Predictions of a model fitted to DFT (not simulated directly).

ML-DFT (r2SCAN) predicts that amorphous Al42Fe39Zr12B7 (at.%) (remark: a learned potential made the glass; the modulus is about 15% above a fully relaxed glass's) has a Young's modulus E of 126 GPa.
ML-r²SCAN+rVV10 predicts that amorphous Si0.95Ca0.05O1.49N0.31 (remark: a learned potential made the glass) has a Young's modulus E of 91 GPa.
ML-r²SCAN+rVV10 gives amorphous TiO2–ZnO–Nb2O5 (50 mol% TiO2, 43.6 mol% ZnO, 6.4 mol% Nb2O5) (remark: a learned potential made the glass) a Young's modulus E of 106 GPa.
ML-r²SCAN+rVV10 predicts that amorphous Si56Y22Al22 oxide (remark: a learned potential made the glass) has a Young's modulus E of 86 GPa.
ML-r²SCAN+rVV10 predicts that amorphous TeO2–TiO2–PbO (39 mol% TeO2, 39 mol% TiO2, 22 mol% PbO) (remark: a learned potential made the glass) has a Young's modulus E of 52 GPa.
ML-r²SCAN+rVV10 predicts that amorphous Ta53Se47 (remark: a learned potential made the glass) has a Young's modulus E of 78 GPa.
ML-r²SCAN+rVV10 gives amorphous Si53La39C8 oxide (remark: a learned potential made the glass) a Young's modulus E of 71 GPa.
ML-r²SCAN+rVV10 gives amorphous ZnO–MgO–HfO2 (43 mol% ZnO, 38 mol% MgO, 19 mol% HfO2) (remark: a learned potential made the glass) a Young's modulus E of 113 GPa.
ML-r²SCAN+rVV10 gives amorphous Al15As8Sb56Te21 (at.%) (remark: a learned potential made the glass) a Young's modulus E of 34 GPa.
ML-r²SCAN+rVV10 predicts that amorphous Nb2O5–BaO (69.5 mol% Nb2O5, 30.5 mol% BaO) (remark: a learned potential made the glass) has a Young's modulus E of 59 GPa.
ML-r²SCAN+rVV10 gives amorphous La73Ta20Hf7 oxide (remark: a learned potential made the glass) a Young's modulus E of 86 GPa.
ML-r²SCAN+rVV10 gives amorphous TeO2–WO3–HfO2 (45 mol% TeO2, 38 mol% WO3, 17 mol% HfO2) (remark: a learned potential made the glass) a Young's modulus E of 49 GPa.
ML-r²SCAN+rVV10 gives amorphous Ge17Si37Te4S42 (at.%) (remark: a learned potential made the glass) a Young's modulus E of 34 GPa.
ML-r²SCAN+rVV10 gives amorphous Sb34Te50Se16 (at.%) (remark: a learned potential made the glass) a Young's modulus E of 20 GPa.
ML-r²SCAN+rVV10 predicts that amorphous Si19Sb7Te74 (at.%) (remark: a learned potential made the glass) has a Young's modulus E of 17 GPa.
ML-r²SCAN+rVV10 gives amorphous Hf0.57Al0.32Zr0.11O1.06N0.52 (remark: a learned potential made the glass) a Young's modulus E of 163 GPa.
ML-r²SCAN+rVV10 predicts that amorphous Si28In14Se58 (remark: a learned potential made the glass) has a Young's modulus E of 22 GPa.
ML-r²SCAN+rVV10 predicts that amorphous Ge26Si18Se56 (at.%) (remark: a learned potential made the glass) has a Young's modulus E of 22 GPa.
ML-r²SCAN+rVV10 predicts that amorphous Ge24As5Te35Se36 (at.%) (remark: a learned potential made the glass) has a Young's modulus E of 18 GPa.
ML-DFT (r2SCAN) gives amorphous Co66B27P7 (remark: a learned potential made the glass; the modulus is about 15% above a fully relaxed glass's) a Young's modulus E of 199 GPa.
ML-DFT (r2SCAN) gives amorphous Mo72Zr23Hf5 (at.%) (remark: a learned potential made the glass; the modulus is about 15% above a fully relaxed glass's) a Young's modulus E of 117 GPa.
ML-r²SCAN+rVV10 gives amorphous Mo71Ti17Si12 oxide (remark: a learned potential made the glass) a Young's modulus E of 47 GPa.
ML-r²SCAN+rVV10 gives amorphous Cr41Fe38Zr12Al9 oxide (remark: a learned potential made the glass) a Young's modulus E of 77 GPa.
ML-r²SCAN+rVV10 predicts that amorphous In2O3–SnO2–ZnO–Ga2O3 (58.2 mol% In2O3, 23 mol% SnO2, 13.1 mol% ZnO, 5.7 mol% Ga2O3) (remark: a learned potential made the glass) has a Young's modulus E of 111 GPa.